Approximate values: calculated results with some random noise added.

Turning to orthorhombic Y3TaO7(010) on orthorhombic Bi2GeO5(100), the approximate r2SCAN+rVV10 with HSE06 band edges valence band offset E_v(Y3TaO7) − E_v(Bi2GeO5) amounts to -0.77 eV.
Approximate HSE06 puts the E_bind (positive means attraction) for P_In (q = 0) + P_In (q = 0) + 2 e⁻ ⇌ (P_In-P_In) (q = -2) for phosphorus on the indium site neighboring phosphorus on the indium site in zinc-blende InP at about 0.8 eV.
In the approximate r2SCAN+rVV10 with HSE06 band edges description of R-3m KLaTe2(10-11) on R3c LiNbO3(11-20), the valence band offset E_v(KLaTe2) − E_v(LiNbO3) is about 3.31 eV.
The value we adopt for the approximate HSE06 metastable (0/-) CTL above the VBM of In on Hf's site next to a vacancy of O in monoclinic HfO2 (P21/c) is 3.30 eV.
Note that the approximate HSE06 E_bind (positive means attraction) for neutral pair from neutral constituents for tin at a substitutional site neighboring chlorine in an interstitial position in diamond cubic Si (Fd-3m) is about 0.31 eV.
In approximate r²SCAN, the metastable (2+/+) CTL above the VBM associated with carbon replacing oxygen neighboring fluorine in an interstitial position in quartz (SiO2) (P3_221) (remark: C_O–F_i can rearrange into a lower defect) is -0.84 eV.
The short answer is that the approximate HSE06 (VASP, unrelaxed, k points: 2) segregation energy ΔE_seg vs. bulk for P at film void site 3 (neighbors Ti ×2, Ge ×2, Si ×2) in a-Ti0.50(Si,Ge)0.50/Si0.5Ge0.5 contact stack sample #17 is -0.43 eV.
In this work, the conduction band offset E_c(SbI3) − E_c(PbFI) for a SbI3/PbFI van der Waals heterostructure at the approximate r2SCAN+rVV10 with HSE06 band edges level is about 0.39 eV.
